Read every value below as a machine-learned estimate of what the stated method would give, not as a calculation or measurement. Some random noise has been added.

Density functional theory with estimated HSE06 puts the neutral-pair binding energy for the nearest-neighbour pair of interstitial vanadium and an interstitial Cr atom in SiGe (F-43m) at 0.84 eV.
The entry for the complex formed when interstitial Co joins a vacancy decorated with four Mg on adjacent substitutional sites in silicon records the estimated HSE06 capture energy (drop in energy on adding one neutral interstitial to the neutral cluster) as 2.65 eV.
Method: estimated HSE06; property: pair dissociation energy (energy needed to split the neutral pair into isolated neutral defects); structure: substitutional As on the Cd site paired with Al at a site normally held by Cd at nearest-neighbour distance in CdTe (F-43m); value: 0.73 eV.
For a system consisting of Sn on Si(001) with interstitial O at the interface (remark: an idealized interface), the estimated r2SCAN segregation energy is -0.3 eV.
Within estimated r2SCAN, the segregation energy (best interface site versus semiconductor bulk, negative values favour pile-up) for the Co_i defect at the interface of TiAl2 on Si(001) (remark: an idealized interface) comes to -1.9 eV.
The short answer is that the estimated r2SCAN relaxed interfacial work of separation for W-ended tungsten carbide-type WC(0001) covered first with N at 6.8 atoms per nm² and then with Bi(0001) (remark: not checked against measurements) is about 0.5 J/m².
If you need the work of separation after relaxation for the W(110)/B-ended W2B(001) (CuAl2 structure) stack with F impurities at 6.5e14 cm⁻² between the layers (remark: not checked against measurements), estimated r2SCAN gives 0.5 J/m².
For a system consisting of Pb(111) on rutile-type MgF2(110) with C at 2.5 atoms per nm² trapped beneath the film (remark: this method failed a lab check: a work of adhesion's change between two substrates), the estimated r2SCAN+rVV10 work of adhesion (energy per area to part the interface into relaxed surfaces, leaving the impurity where the energy is lower) is 0.6 J/m².
Going by estimated HSE06, the defect binding energy (pair and separate parts all uncharged, positive means bound) for the first-neighbour pair formed by interstitial C and a single Mn atom replacing Ti in SrTiO3 should be 2.5 eV.
The value we adopt for the estimated HSE06 pairwise binding energy of substitutional Pt on the Ge site adjacent to the La_Ge substitutional defect in SiGe, ordered as zinc blende (the real alloy is random) (remark: all defects neutral) is 1.27 eV.
